Surrogate-model predictions

formula & space group & case & functional & fixed-charge binding energy (q = 0) [eV] \\
\hline
α-quartz SiO2 & P3221 & complex of a Mg_Si substitution and a copper interstitial & ML-predicted HSE06 & 2.7 \\